Surrogate-model predictions for materials that may not exist (not simulated directly).

P21/m MoTe2(001) on Pnnm OsP2(101)
functional: ML-r²SCAN+rVV10 with HSE06 band edges
remark: this method failed a lab check
n-type Schottky barrier height: 0.7 eV

NaS (Immm)
functional: ML-HSE06
estimated band gap: 2.4 eV

P-6m2 ZrTe(11-20) on P63/mmc K3Bi(0001)
functional: ML-r²SCAN+rVV10 with HSE06 band edges
remark: this method failed a lab check
n-type Schottky barrier height: -0.3 eV

Rb4CoAgSbAu (Pbcm, #57)
functional: ML-r²SCAN+rVV10
hole mass: 5 m₀

K2SeI4 (I4/mmm, #139)
functional: ML-r²SCAN+rVV10
electron band mass: 0.5 m₀

SrGeS3 (C2/m), (10-2) surface, from the bulk band edges
functional: ML-r²SCAN+rVV10
E_vac − E_VBM: 6.1 eV

PdS2 monolayer in contact with NiSi2(111)
functional: ML-r²SCAN+rVV10
unrelaxed work of separation W_sep: 1.1 J/m2

Al4Ge3 (P6_3mc, #186)
functional: ML-HSE06
formation energy: 0.0 eV/atom

ZnGaTe2 (I-42d, #122)
functional: ML-r2SCAN
high-frequency dielectric constant: 9

La4Rh (C2/m, #12), (110) surface
functional: ML-r2SCAN
surface energy per unit area: 0.7 J/m2

Cu3Li2Al (P4/mmm)
functional: ML-r2SCAN
estimated band gap: 0.0 eV

melt-quenched amorphous Ga29Ta7Te31S33 (at.%)
functional: ML-r²SCAN+rVV10
remark: a learned potential made the glass
ρ: 4.9 g/cc

P4/nmm BiOBr(001) on P2/c ScTaO4(11-1)
functional: ML-r²SCAN+rVV10 with HSE06 band edges
valence band offset ΔEv (positive if lower in ScTaO4): 0.3 eV

Ag2HfSi2O7 (P-1, #2), vacancy on the Ag sublattice (VAg), at the allowed chemical potentials that minimize its formation energy
functional: ML-r²SCAN with HSE06 band edges
remark: further charges may be stable
defect formation energy at mid-gap: 0.1 eV

stack of two LaS3 monolayers
functional: ML-r²SCAN+rVV10
remark: this method failed a lab check
interlayer separation energy: 0.30 J/m2

ScZr3Sb2 (P4mm, #99)
functional: ML-r²SCAN, quasi-harmonic to first order
direction-averaged linear expansion coefficient αL(300 K) computed with the r2SCAN functional: 9 ×10⁻⁶ K⁻¹

ordered In0.5Al0.5N (I-42d, #122), (110) surface
functional: ML-r²SCAN+rVV10
E_vac − E_VBM: 5.7 eV

Ho (I4/mmm, #139), isolated Si solute atom
functional: ML-r2SCAN
heat of solution ΔH_sol from the pure element: -1.1 eV

SrAl2O(BO3)2 (R-3c, #167)
functional: ML-r²SCANh
high-frequency dielectric constant: 2.3

Hf4MnC3Br (P2_1/m, #11)
functional: ML-r2SCAN
estimated band gap: 0.0 eV

Ga2Al2Hf3Sn2O16 (C2/m, #12)
functional: ML-r2SCAN
modulus of rigidity: 86 GPa

Na2HfS3 (Cmcm, #63)
functional: ML-r²SCAN+rVV10
isotropic average of the lattice thermal conductivity tensor at 300 K without isotopic disorder (phonon Boltzmann equation, r2SCAN meta-GGA): 1.9 W/mK

PdS (P42/m), Cr on Pd's site, in the growth that favours it most
functional: ML-r²SCAN with HSE06 band edges
remark: further charges may be stable
defect formation energy at mid-gap: 0.4 eV

interface of InxAl1−xAs (x = 0.875) with AlAs0.75P0.1875Sb0.0625 (substrate: In0.0625Al0.9375P(001))
functional: ML-HSE06 + SOC
remark: this method failed a lab check
valence band offset ΔEv (positive if lower in AlAs0.75P0.1875Sb0.0625): 0.7 eV

Fm-3m NaF(100) on R-3m Sr3V2O8(01-12)
functional: ML-r²SCAN+rVV10 with HSE06 band edges
valence band offset ΔEv (positive if lower in Sr3V2O8): -1.9 eV

melt-quenched amorphous Si0.62La0.38O1.27N0.36
functional: an ML model of a learned potential
ρ: 4.3 g/cc

TaAl8InPd15Pt15 (P-4m2, #115)
functional: ML-r2SCAN
ωp: 3.4 eV

a-SiO2/(Y,Lu)Ox/a-HfO2 (Y:Lu = 75:25 in the interlayer)
functional: ML-r2SCAN
remark: a learned potential made the glass; this method failed a lab check; the HfO2 is largely crystalline
Vth shift: -0.35 V

CdBaO2 (P2/m), (201) surface
functional: ML-r2SCAN
E_vac − E_VBM: 4.0 eV

Cu3Al(001)/Na2PtO2(001) interface
functional: ML-r²SCAN+rVV10
remark: this method failed a lab check
work of interfacial separation: 0.8 J/m2

CaCoF6 (P-1, #2)
functional: ML-r2SCAN
hole mass: 9 m₀

Sc2RuGa (Fm-3m)
functional: ML-r²SCAN+rVV10
formation energy: -0.6 eV/atom